Surrogate-model predictions

Crystal  Functional  Remark  Work of separation [J/m²]
Ibam SiSe2(100) on I41/amd YPO4(110)  ML-r2SCAN+rVV10  -  0.26
Cmcm nickel monoboride (010)/P-421c Pd4Se(110) junction  ML-r2SCAN+rVV10  -  3.49
Pm-3m VRh3(100)/P63/mmc molybdenum disulfide (0001) junction  ML-r2SCAN+rVV10  this method failed a lab check: work of separation  2
Cmcm CaAg(001) on Fd-3m ZrW2(100)  ML-r2SCAN+rVV10  -  2.53
I4/mmm indium(001)/P212121 KAs(001) junction  ML-r2SCAN+rVV10  this method failed a lab check: work of separation  0.47
P6/mmm YCu5(10-10)/Pnma nickel monosilicide (111) junction  ML-r2SCAN+rVV10  -  3.25
Sr(111) on TiB(101) (FeB structure)  ML-r2SCAN+rVV10  this method has passed no lab check, and failed one on pairs that react  2.01
Fm-3m aluminum(111)/I41/amd scandium phosphate (110) junction  ML-r2SCAN+rVV10  this method failed a lab check: work of separation  0.72
Cmcm SrSn(001)/P63/mmc Pt2B(0001) junction  ML-r2SCAN+rVV10  -  2.45
C2/m Pt3Si(10-1)/P6/mmm scandium diboride (10-11) junction  ML-r2SCAN+rVV10  -  3.46
Pnma SrNbO3(010)/Pm-3m HoRh(111) junction  ML-r2SCAN+rVV10  -  2.75
Fm-3m titanium nitride (100)/I-4 trinickel phosphide (100) junction  ML-r2SCAN+rVV10  -  2.67
nickel(001) bonded to FeSi-type cobalt monosilicide (110)  ML-r2SCAN+rVV10  this method has passed no lab check, and failed one on pairs that react  4.18
Pm-3m ruthenium aluminide (100)/P4/nmm lanthanum copper oxyselenide (100) junction  ML-r2SCAN+rVV10  this method failed a lab check: work of separation  2.4
R-3m NaInS2(10-14) on Fm-3m Rb2Se(110)  ML-r2SCAN+rVV10  -  0.46
Fd-3m TiW(110) [bcc (110)]/Fm-3m potassium chloride (110) junction  ML-r2SCAN+rVV10  this method failed a lab check: work of separation  0.69
P-6m2 molybdenum phosphide (10-11)/Pbcn rhodium(III) oxide (010) junction  ML-r2SCAN+rVV10  this method failed a lab check: work of separation  3.27
Fm-3m lithium sulfide (110)/P4/nmm lanthanum oxybromide (001) junction  ML-r2SCAN+rVV10  -  0.2
yttrium(0001) bonded to Al-terminated 211 MAX-type Ti2AlC(0001)  ML-r2SCAN+rVV10  this method has passed no lab check, and failed one on pairs that react  2.67
P-3m1 Ni2In3(01-11) on Fm-3m DyH2(110)  ML-r2SCAN+rVV10  -  1.52
Pm-3m VRh3(111)/P6/mmm YCu5(11-21) junction  ML-r2SCAN+rVV10  -  3.86
Fm-3m lanthanum antimonide (100)/Fm-3m lithium iodide (100) junction  ML-r2SCAN+rVV10  this method failed a lab check: work of separation  0.31
Im-3m molybdenum(110)/Pmc21 InGaN2(110) [wurtzite (10-10)] junction  ML-r2SCAN+rVV10  this method failed a lab check: work of separation  2.81
Fm-3m terbium arsenide (100)/Pm-3m VRh3(100) junction  ML-r2SCAN+rVV10  -  3.05